All values below are estimates from a machine-learned model of what the named method would give, not calculations or measurements. Some random noise has been added.

The predicted pair binding energy for neutral defects (isolated defects minus complex) for a B–Sb defect pair (B(Ge)–Sb(O)) in rutile GeO2, using estimated HSE06, is about 3.5 eV.
Estimated HSE06 puts the E_bind (> 0 is attractive) for neutral pair from neutral constituents for Al on Ga's site next to N on P's site in zinc-blende GaP (F-43m) at about 0.8 eV.
The entry for the H–Sc complex (H_O–Sc_i) in alpha-quartz SiO2 (P3221, No. 154) records the estimated HSE06 Eb for neutral pair from neutral constituents (isolated defects minus complex) as 1.81 eV.
For a Hf–Mo defect pair (Hf$_{Al}$–Mo$_{i}$) in alpha-Al$_2$O$_3$ (R$\bar{3}$c), the estimated HSE06 binding energy (positive if they attract) (between neutral defects) is 1.32 eV.
Note on S on O's site next to interstitial Zr in ZrSiO4 (I41/amd): association energy for neutral pair from neutral constituents (positive means attraction) with estimated HSE06 is 0.5 eV.
Using estimated HSE06, we find that the binding energy (neutral pair from neutral constituents, > 0 is attractive) for a vacancy of In next to interstitial O in InGaZnO4 (P2/m, an ordered alloy) is about 2.0 eV.
The pair binding energy for neutral pair from neutral constituents (positive = bound) that estimated HSE06 assigns to Li on Zr's site next to Ni on Zr's site in monoclinic ZrO2 (P21/c) is 0.13 eV.
For a pair made of a vanadium substitutional and interstitial Zn in C (Fd-3m, #227), we find the estimated HSE06 association energy (positive = bound) for neutral defects to be 4.8 eV.
For a defect pair of substitutional calcium on the silicon site and substitutional arsenic on the oxygen site in alpha-quartz SiO2 (#154), estimated HSE06 gives the binding energy Eb (neutral pair from neutral constituents, energy cost of separating the pair) as 5.47 eV.
For Li on the Ge site next to the vanadium interstitial in quartz-type germanium(IV) oxide, we find the estimated HSE06 binding energy Eb (neutral pair from neutral constituents, energy cost of separating the pair) to be 9.7 eV.
Next is the H interstitial adjacent to Y at a substitutional site in diamond (C), where estimated HSE06 puts the binding energy (positive if they attract) (between neutral defects) at 4.6 eV.
Based on estimated HSE06, the complex binding energy (positive means attraction) for neutral defects for a vacancy of Sn next to Pt on Sn's site in rutile SnO2 (P42/mnm) is estimated at 0.6 eV.
If you need the binding energy (positive if they attract) (between neutral defects) for the complex formed by a Ca substitutional on N and a Sb substitutional on O in sinoite (Si2N2O), estimated HSE06 gives 1.9 eV.
The estimated HSE06 result for the E_bind (neutral defects, > 0 is attractive) of the (Cᵢ + Feᵢ) complex in cubic scandium(III) oxide is about 4.03 eV.
